Estimated by a model fitted to DFT

ML-predicted HSE06 predicts that a defect pair of W replacing Hf and Y replacing Hf in polar orthorhombic HfO<sub>2</sub> (space group Pca2<sub>1</sub>) (remark: shallow levels aren't counted) has a charge-state transition level (0/-1) referenced to the VBM of 3.68 eV.